A fitted model's guesses for possibly hypothetical materials (not calculations)

Compound, Space group, Case, Method, Remark, (0/1-) defect level above the top of the valence band [eV]
BaScO(AsO4), C2/c, Ca-for-Ba substitution (Ca_Ba), ML-r2SCAN with HSE06 band edges, further charges may be stable, 4.53
BaNb2O4 (barium niobium oxide), Pbcm, N-for-O substitution (N_O), ML-r2SCAN with HSE06 band edges, further charges may be stable, 0.07
CdAlSbTe, R3m, Pd-for-Al substitution (Pd_Al), ML-HSE06, further charges may be stable, 0.63
TlGaTe2 (thallium gallium telluride), C2/c, N-for-Te substitution (N_Te), ML-DD-RSH-CAM, further charges may be stable, 0.03